Estimated by a model fitted to DFT

With estimated HSE06, we obtain for La on Ce's site next to Nb on Ce's site in ceria (CeO2) (space group Fm-3m) (remark: shallow levels aren't counted) a (2+/+) level's depth below the conduction band minimum of 3.08 eV.